Estimated by a model fitted to DFT

We ran ML-estimated HSE06 on substitutional O on the Si site next to Ag at a site normally held by C in 3C-SiC (remark: shallow levels aren't counted) and found that its +1/0 thermodynamic level (from VBM) is 0.78 eV. When sodium on the zirconium site beside barium in place of one zirconium atom in m-ZrO2 is calculated with ML-estimated HSE06 (remark: shallow levels aren't counted), the energy of the -3/-5 transition above the valence band top is 2.56 eV. We ran estimated HSE06 on substitutional yttrium on the gallium sublattice beside chlorine at a nitrogen site in wurtzite GaN (space group P63mc) (remark: shallow levels aren't counted) and found that its (+2/0) level measured from the valence band maximum is 3.04 eV. When a single N atom replacing O and the La_Hf substitutional defect side by side in hafnon, HfSiO4 is calculated with estimated HSE06 (remark: shallow levels aren't counted), the ε(+4/+3) referenced to the valence band edge is 1.18 eV. We ran estimated HSE06 on a nearest-neighbor pair of Sn at a Sc site and a C_O substitution in bixbyite Sc2O3 (remark: shallow levels aren't counted) and found that its transition level above valence band (+1/0) is 2.85 eV. We ran ML-predicted HSE06 on Ga in place of one N atom paired with substitutional Sr on the B sublattice in h-BN (space group P63/mmc) (remark: shallow levels aren't counted) and found that its transition level above valence band (+3/+2) is 0.61 eV. We ran ML-HSE06 on Nb on the Al sublattice immediately neighbouring the O_i defect in α-Al2O3 (remark: shallow levels aren't counted) and found that its thermodynamic -2/-3 level above the valence band is 7.88 eV. We ran ML-HSE06 on B on La's site next to S on O's site in hexagonal La2O3 (space group P-3m1) (remark: shallow levels aren't counted) and found that its transition level above valence band (+6/+4) is 1.19 eV. When an extra Na atom between lattice sites directly beside the C_O substitutional defect in monoclinic HfO2 (space group P21/c) is calculated with ML-HSE06 (remark: shallow levels aren't counted), the position of the +7/+5 level above the VBM is 1.81 eV. When N at an interstitial site directly beside the Mn interstitial in wurtzite AlN (space group P63mc) is calculated with estimated HSE06 (remark: shallow levels aren't counted), the -2/-3 level, VBM-referenced is 5.23 eV. We ran ML-estimated HSE06 on a vacancy on the phosphorus site next to a missing phosphorus atom in zinc-blende GaP (remark: shallow levels aren't counted) and found that its transition level for 0/-2 relative to the VBM is 1.38 eV. We ran ML-HSE06 on Zn on Mo's site next to a vacancy of S in 2H-MoS2 (remark: shallow levels aren't counted) and found that its -2/-3 charge-state transition energy above the VBM is 1.27 eV. When the N_F-Li_i pair in cubic CaF2 is calculated with surrogate HSE06 (remark: shallow levels aren't counted), the +2/+1 thermodynamic level (from VBM) is 2.45 eV. We ran estimated HSE06 on a complex of a Cr interstitial and a vanadium interstitial in diamond cubic Si (remark: shallow levels aren't counted) and found that its (+/0) donor level above the valence band is 1.06 eV. When Sn on Ge's site next to interstitial Mn in rutile GeO2 (space group P42/mnm) is calculated with ML-estimated HSE06 (remark: shallow levels aren't counted), the +1/0 thermodynamic level (from VBM) is 3.18 eV. When B on Be's site next to interstitial Cl in wurtzite BeO (space group P63mc) is calculated with ML-estimated HSE06 (remark: shallow levels aren't counted), the ε(+1/0) − E_V is 4.76 eV.